Surrogate-model predictions

crystal, method, remark, work of separation [J/m²]
platinum(111) on neodymium aluminate (0001), estimated r2SCAN+rVV10, this method failed a lab check: work of separation, 1.1
SnF3(110) on potassium azide (001), estimated r2SCAN+rVV10, -, 0.43